Machine-learning estimates for real and hypothetical materials (not calculations):

crystal	symmetry	functional	ΣI_IR [km/mol]
CsErCdSe3	Cmcm	ML-r2SCAN+rVV10 and r2SCAN	913
RaZr2Zn3Ge3O14	R32, no. 155	ML-r²SCAN	17685
BaBi2O2F4	P3, no. 143	ML-r²SCAN	4756
Li2BiGaS4	Pmn21	ML-r²SCAN	3505
Mg3Mn3Se2S4	P-1, no. 2	ML-r2SCAN+rVV10 and r2SCAN	5056
ZrNCl	R-3m, no. 166	ML-r2SCAN+rVV10 and r2SCAN	3196
Ag2SbGaS4	I-4	ML-r2SCAN and HSE06	2575
GdGa3O6	P-1, no. 2	ML-r²SCAN	6891